To the reader: each result here is what a machine-learned model estimates the named functional would give, not a calculation or measurement. Some random noise has been added.

Q: What is the ML-predicted HSE06 pair stabilization energy (energy saved by combining two neutral defects into a neutral complex) for the N-on-O substitution directly beside the C_Hf substitutional defect in HfO2 (P21/c)? A: about 0.50 eV.
ML-predicted HSE06 | an interstitial Zn atom directly beside Ti at an interstitial site in Si (remark: all defects neutral) | defect-pair binding energy | 1.3 eV
Applied to anatase TiO2 with substitutional Sn on the Ti site sitting right next to Si at a site normally held by O, ML-predicted HSE06 gives the neutral complex binding energy as -0.2 eV.
Applied to the first-neighbour pair formed by the Li_Si substitutional defect and Ta substituting for Ge in SiGe, ML-predicted HSE06 gives the neutral-pair binding energy (positive when the pair is more stable than its separate neutral parts) as 2.7 eV.
ML-predicted r2SCAN | PbWO4(101) (scheelite structure) covered first with F at an areal density of 4.7 nm^-2 and then with Cr(110) (remark: not checked against measurements) | relaxed work of adhesion | 0.6 J/m²
Within ML-predicted r2SCAN, the interfacial segregation energy for a single Ag interstitial located at the SiGe(001)/ReSi (relaxed from COD 4124670) boundary (remark: an idealized interface) comes to -2.1 eV.
The complex binding energy (sum of the two neutral formation energies minus that of the neutral pair) that ML-predicted HSE06 assigns to Sc occupying one Sn site directly beside an interstitial Au atom in SnO (P4/nmm) is 0.63 eV.
Method: ML-predicted HSE06; property: binding energy (separated minus paired, all defects neutral); structure: C at a site normally held by F in the first coordination shell of an extra Ag atom between lattice sites in CaF2 (Fm-3m); value: about 4.2 eV.
Going by ML-predicted HSE06, the neutral-pair binding energy (positive when the pair is more stable than its separate neutral parts) for substitutional Si on the O site directly beside Br substituting for O in wurtzite BeO should be 3.9 eV.
If ML-predicted HSE06 is used for an interstitial Hf atom held at a monovacancy with four B substituted in its first shell in germanium (remark: all defects neutral), the resulting interstitial-to-cluster binding energy is 5.4 eV.
Applied to the nearest-neighbour configuration of one Ti atom in an interstitial position and Zr at a site normally held by Si in silicon, ML-predicted HSE06 gives the association energy (energy released on pairing, with all species neutral) as 1.4 eV.
Applied to a pair of adjacent defects in MgO (Fm-3m) comprising an interstitial H atom and substitutional Cu on the Mg site (remark: all defects neutral), ML-predicted HSE06 gives the pairwise binding energy as 5.6 eV.
With exchange and correlation described by ML-predicted HSE06, the complex binding energy (sum of the two neutral formation energies minus that of the neutral pair) for the 1NN complex of the P-on-O substitution with a single Zn interstitial in SnO is about 1.1 eV.
In the case of a defect pair in silicon with Hf at an interstitial site next to a single Ru interstitial (remark: all defects neutral), the binding energy from ML-predicted HSE06 is 0.86 eV.
[ML-predicted r2SCAN] The relaxed separation work for AgMg(110)/orthorhombic perovskite-type LaScO3(100) with B at 5.5 atoms per nm² between film and substrate (remark: not checked against measurements) is about 1.6 J/m².
In ML-predicted HSE06, the defect binding energy (pair and separate parts all uncharged, positive means bound) associated with a defect pair in rutile SnO2 with an extra Mo atom between lattice sites next to the Si-on-O substitution is about 1.7 eV.
The table lists the ML-predicted r2SCAN work of separation for Fe(110) on Ni2B(101) (CuAl2 structure) with 10.2 B atoms per square nanometre trapped beneath the film (remark: not checked against measurements) as about 3.73 J/m².
ML-predicted r2SCAN | the Sn-on-Si substitution at the boundary between Si(110) and a film of NbH2 (relaxed from COD 9009022) (remark: an idealized interface) | segregation energy (negative when the best interface site is more stable than a site inside the semiconductor) | -0.38 eV
